Q: What does ML-r²SCAN with HSE06's shift give for amorphous Hf92Mo8 oxide (remark: a learned potential made the glass; this method failed a lab check)?
A: The predicted optical band gap (Tauc) is 4.13 eV.

Q: What does ML-r²SCAN with HSE06's shift give for melt-quenched amorphous Si₀.₅₉Hf₀.₃₃Y₀.₀₈O₁.₉₆ (remark: a learned potential made the glass; this method failed a lab check)?
A: The predicted optical band gap (Tauc) is 6.18 eV.